Output of a DFT surrogate for known or invented materials (not first-principles results):

With ML-r2SCAN+rVV10 and r2SCAN, we obtain for ordered CdTe₀.₅S₀.₅ [No. 156] a polaronic binding energy of a conduction electron of 11 meV.
With ML-DFT-r2SCAN, we obtain for Pt₃TeO₈ [No. 186] a characteristic Debye temperature Θ of 265 K.
With ML-r2SCAN+rVV10 shifted to the HSE06 gap, we obtain for Ra₄SiPoSe₂S₃ [No. 1] a lowest photon energy with direct absorption coefficient α_dir ≥ 1 μm⁻¹ of 2.57 eV.
With ML-DFT-r2SCAN, we obtain for Y₃AsAl [No. 63] an elastic modulus c13 of 38 GPa.
Calculations on La₂YPd₂ [No. 127] with ML-DFT-r2SCAN (remark: probably metallic, and in good metals electrons carry most of the heat) yield a minimum lattice thermal conductivity of 0.388 W/m-K.
Calculations on SrMgPd₂Zn [No. 119] with ML-DFT-r2SCAN yield an elastic modulus c66 of 26.5 GPa.
Calculations on orthorhombic VB(010) on GaSe(0001) (P6₃/mmc) with ML-r2SCAN+rVV10 yield an interface dipole potential of -0.34 eV.
Calculations on SmCOB (Ca₄SmO(BO₃)₃) [No. 8] with ML-DFT-r2SCAN yield a maximum thickness-shear-mode (TSM) coupling coefficient k² of 9.2 %.